Surrogate-model predictions

LaPt2(110)/AlTi4N3(0001) interface; ML-r2SCAN+rVV10; ideal work of separation: 4 J/m^2
Rh(100)/Sb2Se3(100) interface; ML-r2SCAN+rVV10 (remark: this method failed a lab check: work of separation); ideal work of separation: 2.5 J/m^2
SrAg5(0001)/SiC2N4(111) interface; ML-r2SCAN+rVV10 (remark: this method failed a lab check: work of separation); ideal work of separation: 1.3 J/m^2
Nb2Se3(10-1)/Ni(110) interface; ML-r2SCAN+rVV10; ideal work of separation: 1.9 J/m^2
Ti3Al(0001)/K2O(111) interface; ML-r2SCAN+rVV10 (remark: this method failed a lab check: work of separation); ideal work of separation: 0.6 J/m^2
MgAu(100)/Ti(10-10) interface; ML-r2SCAN+rVV10; ideal work of separation: 3.2 J/m^2
BaSe(100)/Si(111) interface; ML-r2SCAN+rVV10; ideal work of separation: 1 J/m^2
LaBi(100)/MoP(0001) interface; ML-r2SCAN+rVV10; ideal work of separation: 2.4 J/m^2
Rh2P(110)/Ba2PbO4(110) interface; ML-r2SCAN+rVV10 (remark: this method failed a lab check: work of separation); ideal work of separation: 1.5 J/m^2
Pm-3m YAg(111) on Pm-3m YbIn(111); ML-r2SCAN+rVV10; ideal work of separation: 2.8 J/m^2
Ni(111)/K-terminated KMgF3(001) interface; ML-r2SCAN+rVV10 (remark: this method failed a lab check: a work of adhesion's change between two substrates); ideal work of separation: 0.3 J/m^2
LuMg(110)/TiPtGe(110) interface; ML-r2SCAN+rVV10 (remark: this method failed a lab check: work of separation); ideal work of separation: 3.1 J/m^2